Formula, Space group, Method, Volume [Å³ per atom]
TiTa5B12, P6/mmm, ML-r2SCAN, 9.11
Sr5Ru2O8, "I4/mmm, #139", ML-r²SCAN+U, 14.8
RbHg2F5, "Fdd2, #43", ML-r²SCAN+U, 17.5
Sb2Rh3P3, "Cmmm, #65", ML-r2SCAN, 17.6